According to ML-r2SCAN, PtTiZn2 [P4/mmm] has a hydrostatic bulk modulus of 152 GPa.

At the ML-r²SCAN+rVV10 level, BaCa2SnO [P4/mmm] shows a hydrostatic bulk modulus of 51 GPa.